Machine-learning estimates, not calculations

ferroelectric orthorhombic HfO2, complex of Cd in place of one Hf atom and Si replacing a Hf atom
functional: ML-HSE06
fixed-charge binding energy (q = +1): 0.84 eV